# Properties predicted by machine learning for real and hypothetical materials (not simulated directly)

Crystal & Space group & System & Method & Remark & Result \\
\hline
NiRuSbO6 & P-31c & - & ML-HSE06, on the structure from r2SCAN+U & - & optical dielectric constant 5.98 \\
Sc3HfNi8 & R3m & - & ML-r2SCAN, quasi-harmonic to first order & - & α$_V$/3 at 300 K (r2SCAN) 10.6 ppm/°C \\
Ca3 In3 Ir2 Rh4 & #11 & - & ML-GGA-PBEsol & - & modulus of elasticity in shear 43.6 GPa \\
amorphous Ge34As36Sb11Te19 & - & - & ML-r2SCAN+rVV10 & a learned potential made the glass & mass density 5.36 g/cm³ \\
Ga1 P1 Si2 & #160 & - & ML-HSE & - & estimated band gap 1.34 eV \\
BL NbFeTe$_3$ & - & - & ML-r2SCAN+rVV10 & this method failed a lab check & work of adhesion 0.336 J/m^2 \\
monolayer WSe2 on Zn(0001) & - & - & ML-r2SCAN+rVV10 & - & unrelaxed separation energy per unit area 0.43 J/m^2 \\
Cr1 Rb4 S4 & #137 & rubidium diffusing interstitially, ion charge: 2, path: the easiest & ML-r2SCAN+rVV10 on a learned potential's paths & - & activation barrier for hopping 0.24 eV \\